Surrogate-model predictions

Q: What does ML-predicted HSE06 give for the magnesium–carbon complex (Mg_Sn–C_Sn) in α-SnO (P4/nmm, tetragonal)?
A: The pair binding energy (> 0 is attractive) for n-type limit, EF = Ec is 0.45 eV.

Q: What does surrogate HSE06 give for the chromium–zirconium complex (Cr_i–Zr_Si) in α-quartz SiO2 (P3_221, trigonal)?
A: The pair binding energy (> 0 is attractive) for Zr_Si⁰ + Cr_i⁻ → (Zr_Si-Cr_i)⁻ is 1 eV.

Task: estimate the surrogate HSE06 result for a complex of vanadium at an interstitial site and a silicon substitutional on gallium in α-GaN.
Answer: pair binding energy (> 0 is attractive) for neutral defects 0.29 eV

Q: What does estimated r2SCAN give for migration of the P_O–V_O pair in wurtzite ZnO (q = -1)?
A: The migration barrier is 2.89 eV.

Q: What does ML-predicted HSE06 give for the fluorine–palladium complex (F_i–Pd_Si) in Si-I?
A: The pair binding energy (> 0 is attractive) for p-type limit, EF = Ev is 0.4 eV.

Task: estimate the ML-estimated HSE06 result for tin diffusing interstitially in bulk 2H-WSe2 (q = +2).
Answer: migration barrier 1.54 eV

Task: estimate the estimated HSE06 result for the zirconium–oxygen complex (Zr_In–O_P) in ZB InP (remark: shallow levels aren't counted).
Answer: (+/2+) level's depth below the conduction band minimum 0.57 eV

Q: What does surrogate HSE06 give for the zinc–magnesium complex (Zn_Y–Mg_Y) in cubic Y2O3?
A: The pair binding energy (> 0 is attractive) for neutral defects is 0.95 eV.

Q: What does ML-HSE06 give for the zirconium–nickel complex (Zr_Al–Ni_Al) in α-Al2O3?
A: The pair binding energy (> 0 is attractive) for neutral defects is 4.75 eV.

Q: What does ML-predicted HSE06 give for the silicon–silver complex (Si_Ge–Ag_Ge) in rutile GeO2 (P4_2/mnm, tetragonal)?
A: The pair binding energy (> 0 is attractive) for Ag_Ge⁰ + Si_Ge⁰ → (Ag_Ge-Si_Ge)⁰ is 0.38 eV.

Q: What does estimated HSE06 give for the scandium–nitrogen complex (Sc_Hf–N_O) in baddeleyite-type HfO2?
A: The pair binding energy (> 0 is attractive) for Fermi level at the host's own trapped hole's level is 1.22 eV.

Task: estimate the ML-predicted HSE06 result for the copper–iodine complex (Cu_i–I_As) in cubic BAs (F-43m, cubic).
Answer: pair binding energy (> 0 is attractive) for neutral defects 0.86 eV

Q: What does ML-HSE06 give for In on Al's site next to Sn on Al's site in zinc-blende AlAs (F-43m)?
A: The pair binding energy (> 0 is attractive) for neutral defects is -0.01 eV.

Task: estimate the ML-HSE06 result for the tungsten–tantalum complex (W_Zr–Ta_Zr) in monoclinic ZrO2.
Answer: pair binding energy (> 0 is attractive) for Ta_Zr⁺ + W_Zr⁺ → (Ta_Zr-W_Zr)²⁺ -0.08 eV

Q: What does estimated r2SCAN give for migration of the As_Ni–V_Ni pair in fcc Ni?
A: The migration barrier is 1.23 eV.

Task: estimate the estimated HSE06 result for the tellurium–vacancy pair (V_Ge–Te_Ge) in α-Ge.
Answer: pair binding energy (> 0 is attractive) for p-type limit, EF = Ev 1.58 eV